Machine-learning estimates.

| Formula | Functional | Remark | Metal gate effective work function [eV] |
|---|---|---|---|
| crystalline Mo3Ru on amorphous HfO2 | ML-r2SCAN | a learned potential made the glass; this method failed a lab check | 4.09 |
| crystalline RuTc electrode on amorphous ZrO₂, with 4.5 O/nm² at the interface | ML-r2SCAN | a learned potential made the glass; this method failed a lab check | 4.71 |
| In₃V electrode on amorphous ZrO₂ | ML-r2SCAN | a learned potential made the glass; this method failed a lab check | 4.01 |
| largely disordered NiZr on amorphous HfO2 with 7 O/nm² between them | ML-r2SCAN | a learned potential made the glass; this method failed a lab check | 3.73 |
| largely disordered TlTa electrode on amorphous ZrO₂ | ML-r2SCAN | a learned potential made the glass; this method failed a lab check | 3.81 |
| NiRu electrode on amorphous ZrO₂ | ML-r2SCAN | a learned potential made the glass; this method failed a lab check | 4.44 |
| crystalline Hf on amorphous HfSiO4 | ML-r2SCAN | a learned potential made the glass; this method failed a lab check | 3.88 |
| crystalline Pt₃Mo electrode on amorphous HfO₂, with 2 O/nm² at the interface | ML-r2SCAN | a learned potential made the glass; this method failed a lab check | 5.10 |
| Lu₃Co electrode on amorphous ZrO₂ | ML-r2SCAN | a learned potential made the glass; this method failed a lab check | 3.57 |
| crystalline HfTiN₂ electrode on amorphous ZrO₂ | ML-r2SCAN | a learned potential made the glass; this method failed a lab check | 3.54 |
| Si3Ca on amorphous Al2O3 | ML-r2SCAN | a learned potential made the glass; this method failed a lab check | 3.41 |
| Ta₃Sr electrode on amorphous Al₂O₃ | ML-r2SCAN | a learned potential made the glass; this method failed a lab check | 3.26 |